Machine-learning estimates for real and hypothetical materials (not first-principles results)

Within ML-r²SCAN, a-Si0.81P0.16Zr0.03O2.08 (remark: a learned potential made the glass) is found to have a static dielectric constant of 4.10.

a-Si0.5Al0.37Ca0.13O1.685 was studied in ML-r²SCAN (remark: a learned potential made the glass), where its static dielectric constant equals 6.21.

amorphous Ti45Zr41Nb14 oxide was studied in ML-r²SCAN (remark: a learned potential made the glass), where its static dielectric constant equals 26.5.

amorphous Mo46Si38Pb16 oxide was studied in ML-r²SCAN (remark: a learned potential made the glass), where its static dielectric constant equals 9.7.

Within ML-r²SCAN, a-Hf0.62Al0.26Mg0.12O1.75 (remark: a learned potential made the glass) is found to have a static dielectric constant of 15.9.

a-Zr0.58Sc0.24W0.18O2.06 was studied in ML-r²SCAN (remark: a learned potential made the glass), where its static dielectric constant equals 20.5.

Within ML-r²SCAN, a-Si0.68P0.18Ge0.14O2.09 (remark: a learned potential made the glass) is found to have a static dielectric constant of 4.25.

a-Ge29S24Sb25Se22 was studied in ML-r²SCAN (remark: a learned potential made the glass), where its static dielectric constant equals 21.0.

amorphous Y79Zr21 oxynitride with 46% N was studied in ML-r²SCAN (remark: a learned potential made the glass), where its static dielectric constant equals 22.2.

a-Hf0.63Nb0.23Ta0.14O2.185 was studied in ML-r²SCAN (remark: a learned potential made the glass), where its static dielectric constant equals 19.8.

Within ML-r²SCAN, amorphous Si65B25Mg10 oxynitride with 62% N (remark: a learned potential made the glass) is found to have a static dielectric constant of 6.87.

Within ML-r²SCAN, amorphous Ca64Sn20In16 oxide (remark: a learned potential made the glass) is found to have a static dielectric constant of 14.0.

Within ML-r²SCAN, a-Y0.93Hf0.04Ta0.03O1.55 (remark: a learned potential made the glass) is found to have a static dielectric constant of 18.7.

a-La0.69B0.17Al0.07Ba0.07OxNy (N/(N+O) = 0.45) was studied in ML-r²SCAN (remark: a learned potential made the glass), where its static dielectric constant equals 24.6.

a-Zr0.61Si0.3La0.09O1.955 was studied in ML-r²SCAN (remark: a learned potential made the glass), where its static dielectric constant equals 16.3.

Within ML-r²SCAN, a-As19Ge42Se16Te23 (remark: a learned potential made the glass) is found to have a static dielectric constant of 22.4.

Within ML-r²SCAN, a-Si0.64Mg0.2Zr0.16O1.8 (remark: a learned potential made the glass) is found to have a static dielectric constant of 6.91.

Within ML-r²SCAN, a-Te0.69Ca0.22Nb0.09O1.825 (remark: a learned potential made the glass) is found to have a static dielectric constant of 18.9.

amorphous Si61Al26B13 oxynitride with 40% N was studied in ML-r²SCAN (remark: a learned potential made the glass), where its static dielectric constant equals 6.50.

Within ML-r²SCAN, a-Sr0.43Al0.38Ti0.19O1.38 (remark: a learned potential made the glass) is found to have a static dielectric constant of 11.7.

amorphous Si86Al14 oxide was studied in ML-r²SCAN (remark: a learned potential made the glass), where its static dielectric constant equals 4.09.

a-Nb0.55La0.34Ta0.11O2.16 was studied in ML-r²SCAN (remark: a learned potential made the glass), where its static dielectric constant equals 22.1.

amorphous Y62Ca38 oxynitride with 90% N was studied in ML-r²SCAN (remark: a learned potential made the glass), where its static dielectric constant equals 18.6.

a-Si0.83Ca0.1Al0.07O1.865 was studied in ML-r²SCAN (remark: a learned potential made the glass), where its static dielectric constant equals 4.86.

amorphous In53Mg24Zn17Ga6 oxide was studied in ML-r²SCAN (remark: a learned potential made the glass), where its static dielectric constant equals 14.0.

a-Zn0.56Al0.33P0.07In0.04O1.29 was studied in ML-r²SCAN (remark: a learned potential made the glass), where its static dielectric constant equals 10.3.

a-B0.79Ta0.21O1.71 was studied in ML-r²SCAN (remark: a learned potential made the glass), where its static dielectric constant equals 6.35.

a-W0.89Mg0.06Nb0.05O2.855 was studied in ML-r²SCAN (remark: a learned potential made the glass), where its static dielectric constant equals 11.6.

amorphous Zr65Ti35 oxynitride with 30% N was studied in ML-r²SCAN (remark: a learned potential made the glass), where its static dielectric constant equals 29.7.

Within ML-r²SCAN, amorphous Si83Sb10Li7 oxide (remark: a learned potential made the glass) is found to have a static dielectric constant of 4.70.

a-Si0.79H0.21 (2.107 g/cc) was studied in ML-r²SCAN (remark: a learned potential made the glass), where its static dielectric constant equals 13.5.

Within ML-r²SCAN, a-B0.68H0.15Si0.1C0.07 (2.515 g/cc) (remark: a learned potential made the glass) is found to have a static dielectric constant of 16.9.